rhombohedral ZnPdO3 (R-3m) by ML-PBEsol+U -> static relative permittivity 14.6
monoclinic NaPt4Ga2 (010) (P21/c) by ML-DFT-r2SCAN -> work function Φ 4.18 eV